Predictions of a model fitted to DFT for materials that may not exist (not simulated directly)

Compound; Symmetry; Theory; Remark; Result
glassy silicon sodium oxide (Si0.91Na0.09O1.865); -; ML-r2SCAN; a learned potential made the glass; static k value 4.32
KYbPd2S3; R-3m, #166; ML-r²SCAN+rVV10; -; bulk modulus K 54 GPa
CaAl4Si2GeTe12; P-1, #2; ML-r²SCAN and r²SCAN+rVV10; -; high-frequency relative permittivity 7.59
ML MoSe2/HfN(100); -; ML-r²SCAN+rVV10; -; unrelaxed W_sep 1.35 J/m²